These calculated values have been blurred a little, so none is exact

With approximate HSE06, we obtain for a single O interstitial and a single Zr atom replacing Hf on neighbouring sites in monoclinic HfO2 a binding energy (positive if they attract) (Zr_Hf(0) + O_i(-2) → Zr_Hf–O_i(-2)) of 0.42 eV.
Calculations on As on Si's site next to As on Si's site in 4H-SiC (P63mc) with approximate HSE06 (remark: a level of As_Si–As_Si(0) may be missing) yield a binding energy of the neutral pair of -0.5 eV.
With approximate HSE06, we obtain for Hf at a site normally held by Y with a single O interstitial as its nearest neighbour in C-type Y2O3 a binding energy for all-neutral constituents of 3.14 eV.
Calculations on the nearest-neighbour pair of the Al-on-C substitution and N substituting for C in diamond with approximate HSE06 yield a (+1/0) level measured from the valence band maximum of -0.53 eV.
With approximate HSE06, we obtain for a nearest-neighbor pair of Mg replacing a Si atom and substitutional F on the O sublattice in α-quartz SiO2 (P3221) (remark: the host may rearrange around F_O–Mg_Si(+2); the host may rearrange around F_O–Mg_Si(+1)) a thermodynamic +2/+1 level above the valence band of 0.13 eV.
With approximate HSE06, we obtain for the nearest-neighbour pair of Zn at a site normally held by Ga and S occupying one As site in zinc-blende GaAs (F-43m) a neutral binding energy of 1.61 eV.
Calculations on a complex of one O atom in an interstitial position and one C atom in place of a host Si atom at nearest-neighbour separation in diamond cubic Si (Fd-3m) with approximate HSE06 yield a fixed-charge binding energy for C_Si(0) + O_i(0) → C_Si–O_i(0) of 0.25 eV.
Calculations on the first-neighbour pair formed by a single Ge atom replacing Al and a single Cl atom replacing O in α-Al2O3 (R-3c) with approximate HSE06 yield a position of the 0/-1 level above the VBM of 7.02 eV.
Calculations on a complex of Mn substituting for Ga and P at a N site in alpha-GaN with approximate HSE06 yield a 0/-1 level below the conduction band minimum of 0.67 eV.
Calculations on Al at a site normally held by Zr and F on the O sublattice on neighbouring sites in baddeleyite (ZrO2) with approximate HSE06 yield a binding energy associated with Al_Zr(0) + F_O(+1) → Al_Zr–F_O(+1) of -0.33 eV.
With approximate HSE06, we obtain for an Al_Hf substitution next to a Mg atom occupying a Hf site in Hf0.5Zr0.5O2 in hafnia's polar orthorhombic form, with Hf and Zr in alternate (001) planes (remark: the host may rearrange around Al_Hf–Mg_Hf(0); the host may rearrange around Mg_Hf(0)) a neutral complex dissociation energy of 1.6 eV.
With approximate HSE06, we obtain for the Sn-on-Ga substitution next to Cl occupying one O site in β-Ga2O3 (remark: at or just beyond a band edge in HSE06) a ε(+2/0) referenced to the valence band edge of 4.2 eV.